Surrogate-model predictions

Compound & Space group & Theory & Largest clamped film e31f [C/m²] \\
\hline
Ac3N11Si6 & #113 & ML-r2SCAN meta-GGA & 0.38 \\
MnO4Si & #109 & ML-r2SCAN meta-GGA & 0.189 \\
Al5AuTe8 & #111 & ML-r2SCAN+rVV10 and r2SCAN & 0.102 \\
CdGeRu2S3Te & #8 & ML-r2SCAN meta-GGA & 0.41 \\
Be6Se13Si3Sn2 & #4 & ML-r2SCAN meta-GGA & 0.230 \\
Au3Bi2Cs3 & #9 & ML-r2SCAN meta-GGA & 0.170 \\
BGd3MoO9 & #173 & ML-r2SCAN and HSE06 & 0.59 \\
Ca2Li2MgNb2O9 & #155 & ML-r2SCAN meta-GGA & 0.51 \\
GeI2S2Se & #113 & ML-r2SCAN+rVV10 and r2SCAN & 0.070 \\
Na2Y2Ag2Bi2Se5S3 & Fmm2 & ML-r2SCAN+rVV10 and r2SCAN & 0.62 \\
TiTa(PO4)3 & R3c & ML-r2SCAN meta-GGA & 0.110 \\
In4P4TeZn & #160 & ML-r2SCAN meta-GGA & 0.062 \\
AgCuGa2Mg2STe5 & #121 & ML-r2SCAN+rVV10 and r2SCAN & 0.112 \\
BaCu2GeS3Se & #1 & ML-r2SCAN meta-GGA & 0.46 \\
MgS2Zn & #33 & ML-r2SCAN meta-GGA & 0.40 \\
BiS3Sb3Te3 & #8 & ML-r2SCAN+rVV10 and r2SCAN & 0.78 \\